Estimates, from a fitted model

Each compound, then its ML-estimated volume per atom [Å³/atom]
CsHoI3 42.5
CaCoF₆ 13.01
HoCu₂AsO₆ 12.53
P21/c Cs2Te3H3C3S4O6 19.94
YAl₄Sc 19.22
Ge7H11C5NO2 12.92
Y₂PNO₈ 12.02
LaW₂ (Fd3̄m, No. 227) 21.0
Cu₂MoSe₄ 23.3
CaCr2Se4 22.0
LaAl₅NiO₁₀ 10.34
Pt₇Br₁₆ 27.2
Cu₂MgAs₂S₆ 20.6
CsAg3(EuO3)2 16.67
Ag2SbS3 22.4
Ho₂₆Ru₈Ge₉ (P4/mbm, No. 127) 23.1